Estimates, from a fitted model

# ML-estimated atomic volume [Å³]; ML-estimated Debye temperature [K]; ML-estimated formation enthalpy [eV per atom]
NiH₈C₆O₄, 9.58 327 -0.48
Ba₅BrCo₅O₁₃ [No. 194], 14.56 327 -2.10
O7S6Tb5V3, 15.20 354 -2.71
Sr2Mg2Sn3Se8, 27.3 212 -1.18
Li2B, 14.22 514 -0.14
EuZn₃O₅ (europium zinc oxide), 12.25 385 -2.20
Sr₁₂Dy intermetallic, 54.1 138 0.00
Sm₂Eu₃Co₃O₁₂ (samarium europium cobalt oxide), 11.91 411 -2.78
Sr₂MnNbH₆ (strontium manganese niobium hydride), 12.12 381 -0.45
BH₉LiNO₂, 8.05 400 -0.73
Na₃LiRu₂O₆ (sodium lithium ruthenium oxide), 10.66 431 -1.62
SnP10Ag4, 19.83 316 -0.08
Al2Hf6Pd [P-62m], 20.3 259 -0.42
B₅BrO₉Sr₂ [No. 34], 12.42 450 -2.87
Cl₂Pd₃Si, 18.15 196 -0.73
Br₃GaNd₄O₁₅Te₅, 17.28 267 -2.18
Ba2CrH6SeCl3O, 17.49 221 -1.35
Rb₃Ag₂Br₅ (rubidium silver bromide), 33.6 136 -1.43
Cu0.4Be0.6C5H6AuN3O, 11.99 236 -0.09
ClOSc [No. 12], 18.00 365 -3.33
RbCrSe₂ (rubidium chromium selenide), 24.2 246 -1.01
O₄PTe, 13.34 367 -1.83
VW₆.₀₄Ti₀.₉₆ intermetallic, 15.64 356 -0.06
Ta₂InC (tantalum indium carbide) [No. 194], 15.37 346 -0.44